Surrogate-model predictions

estimated HSE06 run on theta-Al2O3 (space group C2/m), C_Al-V_O complex (remark: shallow levels aren't counted) finished: E_C − ε(-2/-3) = 0.41 eV
surrogate HSE06 run on monoclinic HfO2 (space group P21/c), W on the Hf site next to interstitial K (remark: shallow levels aren't counted) finished: transition level above valence band (+3/+2) = 2.62 eV
ML-estimated HSE06 run on 4H-SiC, As occupying one C site directly beside a single K atom replacing Si finished: binding energy for As_C(+1) + K_Si(+1) → As_C–K_Si(+2) = 0.28 eV
estimated HSE06 run on low quartz (SiO2), Be_Si substitutional defect in the first coordination shell of the Mg_Si substitutional defect finished: complex binding energy with E_F at mid-gap = -0.85 eV
estimated HSE06 run on wurtzite AlN (space group P63mc, no. 186), complex of a Sc dopant on an Al site and interstitial vanadium finished: Eb for Sc_Al^{0} + vanadium_i^{+2} → (Sc_Al-vanadium_i)^{+2} (positive = bound) = 0.29 eV
surrogate HSE06 run on m-ZrO2, Mn atom at an interstitial site beside a vacant O site finished: complex binding energy for total charge -1 = 1.07 eV
ML-estimated HSE06 run on diamond cubic Si, Nb on Si's site next to interstitial N finished: neutral binding energy = 1.54 eV
ML-HSE06 run on wurtzite ZnO, Hf substituting for Zn paired with Na substituting for Zn finished: binding energy with the Fermi level at mid-gap = 1.06 eV
estimated HSE06 run on wurtzite GaN, complex of a Cl interstitial and a Ni atom at an interstitial site (remark: shallow levels aren't counted) finished: transition level above valence band (+3/+2) = 0.3 eV
ML-HSE run on beta-Ga2O3 (space group C2/m), vacancy of O next to interstitial vanadium (V, which isn't a vacancy) finished: Eb (Fermi level in the middle of the gap, > 0 is attractive) = -0.96 eV
surrogate HSE06 run on GeO2 (space group P3121), Fe on interstitial sites [+1], α-quartz finished: migration barrier = 0.22 eV